Output of a DFT surrogate for possibly hypothetical materials (not calculations)

ML-r2SCAN run on SrTl deposited on a-SiO2 (remark: a learned potential made the glass; this method failed a lab check) finished: eWF = 2.96 eV
ML-r2SCAN run on crystalline ZrAlC2 on amorphous HfO2 with 2 O/nm² between them (remark: a learned potential made the glass; this method failed a lab check) finished: eWF = 3.51 eV
ML-r2SCAN run on Ta3Nb deposited on a-SiO2 (remark: a learned potential made the glass; this method failed a lab check) finished: eWF = 4.00 eV
ML-r2SCAN run on largely disordered Pd3Zr on amorphous Al2O3 (remark: a learned potential made the glass; this method failed a lab check) finished: eWF = 4.22 eV
ML-r2SCAN run on Ta3Tc on amorphous Al2O3 with 4.5 O/nm² between them (remark: a learned potential made the glass; this method failed a lab check) finished: eWF = 4.17 eV
ML-r2SCAN run on CdNi on amorphous ZrO2 with 7 O/nm² between them (remark: a learned potential made the glass; this method failed a lab check) finished: eWF = 4.93 eV
ML-r2SCAN run on AgSb on amorphous SiO2 (remark: a learned potential made the glass; this method failed a lab check) finished: eWF = 4.21 eV
ML-r2SCAN run on MoTi on amorphous Al2O3 (remark: a learned potential made the glass; this method failed a lab check) finished: eWF = 3.83 eV
ML-r2SCAN run on Al3Mo deposited on a-Al2O3 (remark: a learned potential made the glass; this method failed a lab check) finished: eWF = 3.74 eV
ML-r2SCAN run on crystalline Nb3HfN4 deposited on a-HfO2 (remark: a learned potential made the glass; this method failed a lab check) finished: eWF = 3.73 eV
ML-r2SCAN run on Cu3Sb deposited on a-SiO2 (remark: a learned potential made the glass; this method failed a lab check) finished: eWF = 4.36 eV
ML-r2SCAN run on AgTa on amorphous Al2O3 (remark: a learned potential made the glass; this method failed a lab check) finished: eWF = 3.92 eV
ML-r2SCAN run on Sc3Ti deposited on a-SiO2 (remark: a learned potential made the glass; this method failed a lab check) finished: eWF = 3.34 eV
ML-r2SCAN run on Zr3Tl on amorphous HfO2 (remark: a learned potential made the glass; this method failed a lab check) finished: eWF = 3.53 eV
ML-r2SCAN run on BaZr on amorphous Al2O3 with 4.5 O/nm² between them (remark: a learned potential made the glass; this method failed a lab check) finished: eWF = 3.06 eV
ML-r2SCAN run on W3Al deposited on a-HfO2 (remark: a learned potential made the glass; this method failed a lab check) finished: eWF = 3.71 eV
ML-r2SCAN run on crystalline ZrY deposited on a-HfO2 (remark: a learned potential made the glass; this method failed a lab check) finished: eWF = 3.37 eV
ML-r2SCAN run on BeHf deposited on a-ZrO2 (remark: a learned potential made the glass; this method failed a lab check) finished: eWF = 3.71 eV
ML-r2SCAN run on Os3Y deposited on a-ZrO2 (remark: a learned potential made the glass; this method failed a lab check) finished: eWF = 3.75 eV
ML-r2SCAN run on Ta deposited on a-HfSiO4, with 7 O/nm² at the interface (remark: a learned potential made the glass; this method failed a lab check) finished: eWF = 4.24 eV
ML-r2SCAN run on Mg3Ba on amorphous SiO2 (remark: a learned potential made the glass; this method failed a lab check) finished: eWF = 2.90 eV
ML-r2SCAN run on crystalline MoVN2 deposited on a-ZrO2, with 4.5 O/nm² at the interface (remark: a learned potential made the glass; this method failed a lab check) finished: eWF = 5.03 eV
ML-r2SCAN run on largely disordered CrMg deposited on a-HfO2 (remark: a learned potential made the glass; this method failed a lab check) finished: eWF = 3.39 eV
ML-r2SCAN run on crystalline ZnC on amorphous HfO2 (remark: a learned potential made the glass; this method failed a lab check) finished: eWF = 3.93 eV
ML-r2SCAN run on Lu3Pd deposited on a-SiO2 (remark: a learned potential made the glass; this method failed a lab check) finished: eWF = 3.30 eV
ML-r2SCAN run on Pd3Ti deposited on a-ZrO2 (remark: a learned potential made the glass; this method failed a lab check) finished: eWF = 4.29 eV
ML-r2SCAN run on crystalline AlRu on amorphous Al2O3 (remark: a learned potential made the glass; this method failed a lab check) finished: eWF = 4.36 eV
ML-r2SCAN run on TaNb deposited on a-HfO2 (remark: a learned potential made the glass; this method failed a lab check) finished: eWF = 3.74 eV
ML-r2SCAN run on Sc3Nb deposited on a-HfSiO4 (remark: a learned potential made the glass; this method failed a lab check) finished: eWF = 3.72 eV
ML-r2SCAN run on Os on amorphous HfSiO4 (remark: a learned potential made the glass; this method failed a lab check) finished: eWF = 4.71 eV
ML-r2SCAN run on Lu3La deposited on a-Al2O3 (remark: a learned potential made the glass; this method failed a lab check) finished: eWF = 3.40 eV
ML-r2SCAN run on Sr3Nb deposited on a-Al2O3 (remark: a learned potential made the glass; this method failed a lab check) finished: eWF = 3.28 eV